Machine-learning estimates for materials that may not exist

ML-r²SCAN gives As1 Cd2 P3 Si2 (C2) a total (electronic + ionic) dielectric constant of 12.2.

ML-r2SCAN and r2SCAN+rVV10 predicts that Bi4 Pb1 Se7 (P-3m1) has a total (electronic + ionic) dielectric constant of 68.

ML-r2SCANh gives Cd1 Cu2 S4 Sn1 (Pmn21) a total (electronic + ionic) dielectric constant of 10.5.

ML-r²SCAN predicts that Au1 Cu1 Se1 (Cmcm) has a total (electronic + ionic) dielectric constant of 12.7.

ML-r²SCAN predicts that O12 P1 W2 Y1 Zn2 (I41/a) has a total (electronic + ionic) dielectric constant of 15.3.

ML-r2SCAN+rVV10 gives H3 Li1 O4 Si1 (R-3) a total (electronic + ionic) dielectric constant of 4.75.

ML-r2SCAN and r2SCAN+rVV10 gives C4H14Br4N2Pd (P21/c) a total (electronic + ionic) dielectric constant of 6.6.

ML-r2SCAN and HSE06 gives Be1 In1 La3 S7 (Fmmm) a total (electronic + ionic) dielectric constant of 20.2.

ML-r²SCAN gives Cs3 F7 Si1 (P4/mbm) a total (electronic + ionic) dielectric constant of 7.6.

ML-r2SCAN+U, with HSE06's ε∞ predicts that O13 P7 (P-1) has a total (electronic + ionic) dielectric constant of 6.02.

ML-r²SCAN predicts that Al4 Ba2 La2 O15 Ra4 (P-1) has a total (electronic + ionic) dielectric constant of 23.0.

ML-r²SCAN gives zircon-type GdAsO4 a total (electronic + ionic) dielectric constant of 9.8.

ML-HSEsol predicts that In1 Na3 P2 (P212121) has a total (electronic + ionic) dielectric constant of 14.5.

ML-r2SCANh gives Cu2 Mg1 S3 Se1 Si1 (Cm) a total (electronic + ionic) dielectric constant of 8.0.

ML-r²SCAN gives Ra2HgB6O12 (R-3) a total (electronic + ionic) dielectric constant of 8.0.

ML-r2SCAN+U and HSE06 gives Co1 Mo1 O6 Sr2 (P-1) a total (electronic + ionic) dielectric constant of 24.1.

ML-PBEsol+U predicts that Al3 Eu1 O7 Sr1 (Cmm2) has a total (electronic + ionic) dielectric constant of 10.8.

ML-r2SCAN and r2SCAN+rVV10 predicts that In1 La3 Mn1 S7 (P63) has a total (electronic + ionic) dielectric constant of 17.9.

ML-r²SCAN predicts that Cu2 O4 Si1 (P2/c) has a total (electronic + ionic) dielectric constant of 7.4.

ML-r2SCAN and HSE06 predicts that Ba1 Cu1 Mo1 O7 Ti1 (R-3) has a total (electronic + ionic) dielectric constant of 25.8.

ML-r2SCAN and r2SCAN+rVV10 gives As1 Na1 Rb1 S3 (C2/m) a total (electronic + ionic) dielectric constant of 6.9.

ML-r2SCAN+rVV10, with HSE06's ε∞ gives Bi3 Gd9 I3 In1 O24 (P4/nmm) a total (electronic + ionic) dielectric constant of 21.1.

ML-r²SCAN gives Be4 Mg3 P1 S9 Zn1 (I-42m) a total (electronic + ionic) dielectric constant of 7.7.

ML-r²SCAN gives Ca1 Cd1 S2 (P3m1) a total (electronic + ionic) dielectric constant of 9.0.

ML-r²SCAN predicts that Ga1 In1 O5 Zn2 (P63/mmc) has a total (electronic + ionic) dielectric constant of 10.2.

ML-r2SCAN+U and HSE06 gives Ca1 Fe1 O12 V4 (C2/c) a total (electronic + ionic) dielectric constant of 9.0.

ML-r²SCAN predicts that B3 Ba1 Na1 O6 (P-1) has a total (electronic + ionic) dielectric constant of 6.6.

ML-r²SCAN gives Al1 Ga1 O6 Y2 (R-3) a total (electronic + ionic) dielectric constant of 25.0.

ML-r2SCAN and r2SCAN+rVV10 predicts that Ca5 S13 Sn4 (I4/mmm) has a total (electronic + ionic) dielectric constant of 16.2.

ML-HSEsol gives Br19 Cs4 Li1 Sn8 Te1 (P1) a total (electronic + ionic) dielectric constant of 23.1.

ML-PBEsol+U gives Co1 O6 Ru1 Zn1 (P312) a total (electronic + ionic) dielectric constant of 32.5.

ML-r2SCAN+rVV10 gives Bi1 Sc3 Sn2 Te8 (C2/m) a total (electronic + ionic) dielectric constant of 50.4.